Surrogate-model predictions

compound & space group & case & functional & remark & result \\
\hline
α-quartz SiO2 & - & substitutional arsenic on the oxygen sublattice paired with fluorine on the oxygen site & surrogate HSE06 & shallow levels aren't counted & transition level for +3/+2 relative to the VBM 0.26 eV \\
zinc-blende InP & - & Se on P's site next to Si on P's site & ML-HSE06 & - & binding energy (positive if they attract) (Se_P(+1) + Si_P(-1) → Se_P–Si_P(0)) 0.25 eV \\
monoclinic ZrO2 & - & one As atom in place of a host O atom in the first coordination shell of interstitial F & ML-estimated HSE06 & - & energy released by the reaction As_O(+3) + F_i(-1) → As_O–F_i(+2) 2.16 eV \\
3C-SiC & - & sulfur at a carbon site beside oxygen substituting for carbon & ML-estimated HSE06 & - & binding energy, neutral complex from neutral partners 1 eV \\
silicon & - & +1 state of interstitially diffusing Zr & ML-predicted r2SCAN & - & rate-limiting migration barrier 2.3 eV \\
MgO & - & Mg-site C with an adjacent Mg vacancy in the 0 charge state, rock-salt & ML-r2SCAN & - & rate-limiting migration barrier 2.91 eV \\
monoclinic HfO2 & P21/c & nearest-neighbor pair of a Ta_Hf substitution and a B atom occupying a Hf site & ML-predicted HSE06 & - & binding energy associated with B_Hf(-1) + Ta_Hf(0) → B_Hf–Ta_Hf(-1) 0.32 eV \\
hafnon (HfSiO4) & - & Be_Si-Sb_Hf pair & ML-HSE06 & - & binding energy, neutral complex from neutral partners 4.04 eV \\
bixbyite Y2O3 & - & C atom at an interstitial site beside Zn replacing an Y atom & surrogate HSE06 & - & binding energy, neutral complex from neutral partners 3.42 eV \\
Cu2O & Pn-3m & +4 state of diffusing Ge interstitials, cuprite & ML-r2SCAN & - & hopping barrier for long-range diffusion 0.89 eV \\
anatase TiO2 & - & first-neighbour pair formed by Re at a site normally held by Ti and one C atom in an interstitial position & ML-predicted HSE06 & shallow levels aren't counted & ε(0/-1) above the valence band maximum 3.42 eV \\
hexagonal La2O3 & - & Fe at a La site paired with an extra, interstitial N atom & surrogate HSE06 & shallow levels aren't counted & transition level below conduction band (0/-1) 2.58 eV \\